Surrogate-model predictions

- zinc-blende GaAs, Hf occupying one Ga site adjacent to the Te_As substitutional defect: surrogate HSE06 binding energy for Hf_Ga(+1) + Te_As(+1) + 2 e⁻ → Hf_Ga–Te_As(0) -0.08 eV
- 3C-SiC, nearest-neighbour pair of a single F interstitial and the Al-on-C substitution: surrogate HSE06 association energy for Al_C(+1) + F_i(-1) → Al_C–F_i(0) 1.69 eV
- α-quartz SiO2, nearest-neighbor pair of a carbon interstitial and a missing silicon atom: ML-HSE06 complex binding energy, v_Si(-1) + C_i(0) → v_Si–C_i(-1) 6.3 eV
- ceria (CeO2), Zn occupying one Ce site immediately neighbouring one Ce atom in place of a host O atom: ML-HSE06 binding energy (positive if they attract) (between neutral defects) 6.66 eV